Machine-learning estimates, not calculations

1. anatase TiO2 (I41/amd), diffusion of the Fe_Ti-Va_Ti complex, charge state -5: ML-estimated r²SCAN migration barrier 2.01 eV
2. C (Fd-3m), vanadium migration by the interstitial mechanism, diamond-cubic, charge +3: ML-HSE06 migration barrier 2.57 eV
3. bulk 2H-WSe2 (P63/mmc), B hopping between interstitial positions, charge state -1: estimated r²SCAN migration barrier 1.18 eV
4. TiN, He hopping between interstitial positions: estimated r²SCAN migration barrier 0.66 eV